Machine-learning estimates, not calculations

orthorhombic K2PtS2(011) covered by hexagonal NiAs(10-10)
functional: ML-estimated r2SCAN+rVV10
remark: this method failed a lab check: work of separation
interfacial work of separation: 0.44 J/m2

hexagonal PbI2(0001) [4H polytype] covered by cubic KMgF3(110)
functional: ML-estimated r2SCAN+rVV10
interfacial work of separation: 0.21 J/m2

hexagonal MoSe2(0001) covered by orthorhombic FeAl6(100)
functional: ML-estimated r2SCAN+rVV10
remark: this method failed a lab check: work of separation
interfacial work of separation: 0.57 J/m2

orthorhombic Nb2B3(111) covered by body-centered cubic Mo(111)
functional: ML-estimated r2SCAN+rVV10
interfacial work of separation: 4.01 J/m2

ilmenite-type MgTiO3(0001) with an In(101) overlayer
functional: ML-estimated r2SCAN+rVV10
remark: this method failed a lab check: a work of adhesion's change between two substrates
interfacial work of separation: 0.58 J/m2

face-centered cubic Pt(100) covered by D019 Ti3Al(10-10)
functional: ML-estimated r2SCAN+rVV10
interfacial work of separation: 6.34 J/m2

hexagonal HfB2(0001) covered by cubic CoGa(110)
functional: ML-estimated r2SCAN+rVV10
interfacial work of separation: 4.6 J/m2

cubic BaZrO3(110) covered by orthorhombic CaCl2(110)
functional: ML-estimated r2SCAN+rVV10
interfacial work of separation: 1.1 J/m2

tetragonal Ba2Nb5O9(001) covered by cubic Mo3Ga(110)
functional: ML-estimated r2SCAN+rVV10
interfacial work of separation: 2.48 J/m2

Fm-3m PbTe(100) on I4/mmm Ca4Bi2O(001)
functional: ML-estimated r2SCAN+rVV10
interfacial work of separation: 0.86 J/m2

hexagonal NbN(10-10) covered by face-centered cubic Al(110)
functional: ML-estimated r2SCAN+rVV10
interfacial work of separation: 2.45 J/m2

I4/mcm W2B(101) on R-3m RbSmS2(0001)
functional: ML-estimated r2SCAN+rVV10
remark: this method failed a lab check: work of separation
interfacial work of separation: 0.34 J/m2

P-3m1 Sb2Te(0001) on P63mc ZnS(10-10) [4H polytype]
functional: ML-estimated r2SCAN+rVV10
remark: this method failed a lab check: work of separation
interfacial work of separation: 0.28 J/m2

tetragonal PbTiO3(210) covered by full-Heusler Co2FeAl(110)
functional: ML-estimated r2SCAN+rVV10
remark: this method failed a lab check: work of separation
interfacial work of separation: 1.65 J/m2

orthorhombic BeSiN2(010) covered by orthorhombic Si2N2O(110)
functional: ML-estimated r2SCAN+rVV10
interfacial work of separation: 4.45 J/m2

rhombohedral NaYS2(10-14) covered by tetragonal SrTiN2(001)
functional: ML-estimated r2SCAN+rVV10
interfacial work of separation: 1.41 J/m2